Estimates, from a fitted model

# ML-estimated highest phonon frequency [THz]; ML-estimated room-temperature thermal conductivity [W m⁻¹ K⁻¹]; ML-estimated Debye temperature [K]
Bi2 Ge4 O7: 21.8 2.8 282
Hf0.99Zr0.01SiO4: 30.5 12 620
cesium silver telluride (CsAg3Te2): 4.53 0.24 130
NaCdCO3F: 45.8 2.0 344
Br1 N1 Y1: 25.2 4.2 239
Cr(IO3)3: 25.4 1.8 274
Cl12 I1 Rb1 Tl4 W2: 10.4 0.52 127
Ba2 S6 Sr1 Te1: 12.0 0.9 229
lead mercury selenide (Pb0.94Hg0.06Se2): 7.39 0.72 160
barium lead chloride (BaPbCl6) (No. 131): 8.67 0.66 168
F2: 33.2 2.3 157
Co-Na-Pd compound Co2Na2Pd: 9.64 33 230
cesium thallium silver fluoride (Cs2TlAgF6): 13.3 0.9 191
Ni3Sn2S1.7Se0.3: 10.3 16 278
F5 La1 O7 Te4: 22.3 1.0 250
Cs2LiCe0.25La0.75Cl6: 8.65 0.64 185
strontium samarium platinum oxide (SrSm2PtO5): 20.0 2.1 353
potassium vanadium bismuth oxide (K3V2BiO8): 27.4 1.2 283
K3AsO8: 26.3 1.4 301
Cd0.9Al0.1: 5.55 49 172
Nb1 O1 P2: 19.6 8 474
barium zinc molybdenum sulfide (Ba2ZnMoS6): 14.0 0.79 249
Cr1 H2 O2: 98.2 4.0 508
Cs6ZnS4: 8.34 0.59 135